1. C18H16FN (Ibam): ML-r²SCAN predicted least direct gap slope with log volume 0.89 eV
2. Cs2KTiF6 (Immm): ML-r2SCAN+U predicted least direct gap slope with log volume 0.17 eV
3. BiCuP2S6 (R-3): ML-r2SCAN+rVV10 predicted least direct gap slope with log volume -0.10 eV
4. Tm(OH)3 (P63/m): ML-r²SCAN (remark: 4f levels left out) predicted least direct gap slope with log volume -2.57 eV
5. K2Ca2(CO3)3 (R3): ML-r²SCAN predicted least direct gap slope with log volume -4.83 eV
6. BaYAgTe3 (P21/m): ML-r2SCAN+rVV10 predicted least direct gap slope with log volume 1.64 eV
7. VWMoO6 (P-31c): ML-r2SCAN+U predicted least direct gap slope with log volume 2.55 eV
8. Ag3AsS4 (Pmn21): ML-r2SCAN+rVV10 predicted least direct gap slope with log volume -1.24 eV
9. ZnAl2SnO6 (P-1): ML-r2SCAN+rVV10 predicted least direct gap slope with log volume -4.61 eV
10. Ta2FePdBi2 (I-42d): ML-r²SCAN predicted least direct gap slope with log volume -2.55 eV
11. AgAuF5 (P-1): ML-r²SCAN predicted least direct gap slope with log volume -0.12 eV
12. Sn10H9FO4 (P-1): ML-r2SCAN+rVV10 predicted least direct gap slope with log volume 2.92 eV
13. CaGa2Fe2O7 (P2/m): ML-r2SCAN+U predicted least direct gap slope with log volume 0.08 eV
14. Ca4O(SeO3)Se2 (Pm): ML-r²SCAN predicted least direct gap slope with log volume -0.89 eV
15. ZnIn2Se2S2 (P1): ML-r2SCAN+rVV10 predicted least direct gap slope with log volume -1.26 eV
16. C12H14Br2I4P2In (P21/c): ML-r2SCAN+rVV10 predicted least direct gap slope with log volume 0.39 eV